Approximate values: calculated results with some random noise added.

Using approximate HSE06, we find that the binding energy (positive if they attract) (between neutral defects) for the Cl_O–Si_Zn pair in ZnO (zinc oxide) is -1.70 eV.
Method: approximate HSE06; property: binding energy (positive if they attract) (between neutral defects); structure: the Ga_Al–V_Al pair in AlN (aluminum nitride) (remark: Ga_Al–v_Al can rearrange into a lower defect; v_Al can rearrange into a lower defect); value: about -0.2 eV.
Approximate HSE06 puts the binding energy (positive if they attract) (between neutral defects) for Al on Ga's site next to a vacancy of Ga in InGaZnO4 (P2/m, an ordered alloy) (remark: the host may rearrange around Al_Ga–v_Ga(0); Al_Ga–v_Ga can rearrange into a lower defect; the host may rearrange around v_Ga(0); v_Ga can rearrange into a lower defect) at about -0.2 eV.
If approximate HSE06 is used for the B_Si–Na_i pair in Si (silicon), the resulting binding energy (positive if they attract) (between neutral defects) is about 1.20 eV.
